# Predictions of a model fitted to DFT for materials that may not exist (not first-principles results)

amorphous Lu71Y21Zr8 oxide by ML-r2SCAN+rVV10 (remark: a learned potential made the glass) → Young modulus 119 GPa
amorphous Se37W25Ga38 by ML-r2SCAN+rVV10 (remark: a learned potential made the glass) → Young modulus 69 GPa